Surrogate-model predictions

{"compound": "tetragonal O₂Zr", "system": "migration of the Fe(Zr)–V(Zr) pair, 4- charge state", "method": "ML-r2SCAN", "migration barrier [eV]": 2.77}
{"compound": "wurtzite GaN", "space_group": "P63mc", "system": "Be on Ga's site next to Y on Ga's site", "method": "ML-estimated HSE06", "E_bind (positive if bound) for Be(Ga)[0] + Y(Ga)[0] -> (Be(Ga)–Y(Ga))[0] [eV]": 0.36}
{"compound": "zircon-type O₄SiZr", "system": "complex of arsenic on the zirconium site and copper in an interstitial position (As(Zr)–Cuᵢ)", "method": "ML-predicted HSE06", "E_bind (positive if bound) for As(Zr)[-1] + Cuᵢ[0] -> (As(Zr)–Cuᵢ)[-1] [eV]": 2.09}
{"compound": "zinc-blende AsGa", "space_group": "F4̄3m", "system": "complex of chlorine in an interstitial position and iron in an interstitial position (Clᵢ–Feᵢ)", "method": "surrogate HSE06", "E_bind (positive if bound) for Clᵢ[-1] + Feᵢ[+1] -> (Clᵢ–Feᵢ)[0] [eV]": 0.76}
{"compound": "α-Al₂O₃", "space_group": "R3̄c", "system": "complex of potassium on the aluminum site and sodium on the aluminum site (K(Al)–Na(Al))", "method": "ML-HSE06", "remark": "shallow levels aren't counted", "(+2/+1) CTL above the VBM [eV]": 0.36}
{"compound": "bixbyite O₃Y₂", "system": "sodium interstitial migration, 1+ charge state", "method": "ML-predicted r2SCAN", "migration barrier [eV]": 1.27}
{"compound": "2H-S₂W", "space_group": "P6₃/mmc", "system": "complex of carbon on the sulfur site and selenium on the sulfur site (C(S)–Se(S))", "method": "estimated HSE06", "E_bind (positive if bound) for C(S)[0] + Se(S)[0] -> (C(S)–Se(S))[0] [eV]": 0.07}
{"compound": "fcc Ni", "system": "migration of the Na(Ni)–V(Ni) pair", "method": "surrogate r2SCAN", "migration barrier [eV]": 1.43}